Rough figures, taken from calculations and perturbed at random

With approximate DFT-HSE06, we obtain for the F–La complex (FO–LaHf) in o-HfO2 (Pca21, #29) (remark: the host may rearrange around F_O–La_Hf(+2); the host may rearrange around La_Hf(+1)) a pairing energy (positive means attraction) for (F_{O}–La_{Hf})•• from F_{O}• + La_{Hf}• of 0.45 eV.